Output of a DFT surrogate for possibly hypothetical materials (not calculations).

Task: estimate the ML-r²SCAN+rVV10 result for ZrSiTe/1L GeSe.
Answer: rigid work of separation 0.33 J/m²

Q: What does ML-r²SCAN+rVV10 give for melt-quenched amorphous As0.09Se0.91 (remark: a learned potential made the glass)?
A: The Young modulus is 11.9 GPa.

Q: What does ML-r2SCAN meta-GGA give for melt-quenched amorphous B0.44Si0.38Zr0.09W0.09O1.87 (remark: a learned potential made the glass)?
A: The zero-frequency dielectric constant is 4.94.

Task: estimate the ML-r2SCAN meta-GGA result for CaSn4In3 [P4/mmm].
Answer: Drude plasma energy ħΩ_p 6.43 eV

Q: What does ML-HSE06 hybrid DFT give for MgZrMoO6 [P42nm]?
A: The estimated bandgap energy is 3.07 eV.

Q: What does ML-r2SCAN meta-GGA give for Zn2Ga2O5 [Cmcm]?
A: The hole eff. mass is 2.07 m0.

Q: What does ML-r²SCAN+rVV10 give for the (10-13) surface of RbLa2InSiTe2 [P6_3/mmc]?
A: The work function Φ is 3.16 eV.

Q: What does ML-HSE06 hybrid DFT give for the point defect Si_{Se} in sulvanite-type Cu3VSe4 (remark: further charges may be stable)?
A: The E(0/1-) - E_VBM is 0.83 eV.

Q: What does ML-r2SCAN meta-GGA give for Zn and W on each other's sites in WZn7 [P-6m2] (charge: 0)?
A: The energy cost of swapping two nearby atoms is 0.95 eV.

Task: estimate the ML-r²SCAN+rVV10 result for the bismuth niobium oxide BiNbO5 [P2].
Answer: B_0 104 GPa

Task: estimate the ML-r²SCAN with HSE06's shift result for melt-quenched amorphous Al0.94Ta0.06O1.56 (remark: a learned potential made the glass; this method failed a lab check).
Answer: estimated optical band gap (Tauc) 5.46 eV

Task: estimate the ML-r2SCAN meta-GGA result for BaPt in contact with a-HfO2 (remark: a learned potential made the glass; this method failed a lab check).
Answer: metal gate effective work function 3.37 eV

Q: What does ML-r²SCANh give for the palladium titanium lead oxide PdTi15Pb4O40 [P-1]?
A: The estimated bandgap energy is 2.44 eV.

Q: What does ML-r²SCAN with HSE06 band edges give for CaSi deposited on Ge(111) (remark: this method failed a lab check)?
A: The n-type SBH is 0.57 eV.

Task: estimate the ML-r2SCAN meta-GGA result for Y2MgZr intermetallic [P4/mmm].
Answer: estimated bandgap energy 0.00 eV

Task: estimate the ML-r²SCAN+rVV10 with HSE06 band edges result for orthorhombic GeF2(101)/rhombohedral BiI3(01-12).
Answer: valence band offset (GeF2 relative to BiI3) -0.84 eV